# Properties predicted by machine learning

| crystal | symmetry | case | method | remark | result |
|---|---|---|---|---|---|
| Li<sub>6</sub>Au | Cmcm, No. 63 | (130) slab | ML-r²SCAN | - | surface energy 0.55 J/m² |
| KThS<sub>3</sub> | Pm-3m, No. 221 | - | ML-r2SCAN+rVV10 | - | hole mass 0.62 m_e |
| CoAl2Si | R-3 | - | ML-r²SCAN | - | estimated band gap 0.00 eV |
| a-Te<sub>48</sub>Ta<sub>43</sub>S<sub>9</sub> | - | - | ML-r2SCAN with HSE06's shift | a learned potential made the glass; this method failed a lab check | estimated Tauc gap 1.70 eV |
| Ag<sub>2</sub>ZnSbS<sub>4</sub> | I-4, No. 82 | - | ML-r²SCAN | - | bulk modulus 57 GPa |
| Sr<sub>2</sub>ZrO<sub>4</sub> | Pbam, No. 55 | - | ML-r²SCAN | - | bulk modulus 119 GPa |
| Cl1 S2 Sb1 Sn1 | C2/m | - | ML-HSE06 | - | estimated band gap 1.37 eV |
| a-Se<sub>44</sub>Te<sub>38</sub>Ge<sub>18</sub> | - | - | ML-r2SCAN+D3 | a learned potential made the glass | estimated gap without tail states 1.27 eV |